NiPdP (Pmmn), (001) surface; ML-DFT-r2SCAN; surface energy per unit area 1.0 J/m²
Cs2AgYCl6 (Fm-3m), F_Cl defect; ML-DFT-HSE06 (remark: further charges may be stable); charge-state transition level (1+/0) referenced to the VBM 1.1 eV
C14H16AlNS2 (P-1); ML-r2SCAN+rVV10; mh 7 m₀
non-crystalline lanthanum hafnium oxynitride (La0.66Hf0.34O1.017N0.436); ML-DFT-r2SCAN (remark: a learned potential made the glass); εs 25